ML-r²SCAN shifted to the HSE06 gap predicts that La₂Mg₆Cd₃PN₇ in Ima2 has an estimated absorption onset relative to the band gap of 0.15 eV.

ML-r2SCAN meta-GGA predicts that RaCdPH in P6₃mc has a crystallographic density D_x of 6.3 g cm⁻³.

ML-r2SCAN meta-GGA predicts that TlAuF₆ in R3̄ has a m*_DOS (electrons) of 4 m_e.

ML-r2SCAN meta-GGA gives barium niobium gallium silicate in P321 (300 K) a % of heat-carrying phonon scattering from 4ph processes of 8.

ML-r²SCAN+U gives Cu₂NiSO₆ in I2₁2₁2₁ an energy of the lowest non-ferromagnetic order relative to the ferromagnetic state of -16 meV per magnetic atom.

ML-r²SCAN+rVV10 shifted to the HSE06 gap predicts that ZrSc₂H₁₀C₁₅O₁₀ in Cm has a linear absorption coefficient (direct transitions, 589 nm) of 0 per μm.

ML-r²SCAN+rVV10 shifted to the HSE06 gap gives CaPaCl₆ in R3̄ a real refractive index (589 nm) of 1.7.

ML-r2SCAN meta-GGA gives PdTi₂S₄ in Fd3̄m an atomization energy per atom of 4.9 eV atom⁻¹.

ML-r2SCAN meta-GGA predicts that RbO3 in P21 has a vibrational Helmholtz free energy at 100 K of 51 meV atom⁻¹.

ML-r2SCAN meta-GGA gives CaSi₃P in P4/nmm a spectral width of the indefinite-permittivity range of 0.39 eV.

ML-r2SCAN meta-GGA predicts that Mg₅Mn₃Ni₁₀As₆O₃ in P4mm has a crystallographic density D_x of 6.5 g cm⁻³.

ML-r²SCAN+rVV10 predicts that In₂CO in I4̄2d has an average volume per atom of 17 Å³/atom.

ML-r²SCAN shifted to the HSE06 gap predicts that CaZr(AsO4)2 in I-4m2 has a limiting efficiency of a 0.5-micrometre-thick solar cell based on the direct absorption spectrum of 0 %.

ML-r2SCAN meta-GGA predicts that Ho₈Cu₈HgPb₇ in Fmm2 has a cohesive energy with SOC of 3.7 eV atom⁻¹.

ML-r2SCAN meta-GGA gives La₂MnPd₃Ga₄ in Pm a C12 of 65 GPa.

ML-r²SCAN+U predicts that Ni₂Ti₃V(AsO₄)₆ in P1 has a tensile modulus of 136 GPa.

ML-r2SCAN meta-GGA gives Y₂CoAu in Amm2 a reflectance at the dip of 50 %.

ML-r2SCAN meta-GGA gives Sr₂Ca₃YGa₆Ag₆ in P6̄2m a Q_LSP (−ε′/ε″) at 633 nm of 0.6.

ML-PBEsol+U predicts that V₃InF₈ in P1 has a maximum piezoelectric energy-harvesting figure of merit (FOM) of 1.4 GPa.

ML-r2SCAN meta-GGA predicts that Hf₂Sc₆As₇ in C2/m has an imaginary part of the interband dielectric function at 1.25 eV of 11.

ML-r²SCAN+rVV10 with HSE06 band edges gives Ga on Ge's site in HoNaGeS4 in P21 (remark: further charges may be stable; 4f levels left out) an E_c − ε(0/1−) of 2.7 eV.

ML-r2SCAN meta-GGA gives Cu₄Si₇Se₁₄O in Pm3̄m a tensile modulus of 67 GPa.

ML-r2SCAN meta-GGA predicts that La₇Au₂Zn in P4/mbm has a spectral width of the indefinite-permittivity range of 0.00 eV.

ML-r²SCAN+rVV10 gives C₂H₂N₆ in P2₁/c a B of 19 GPa.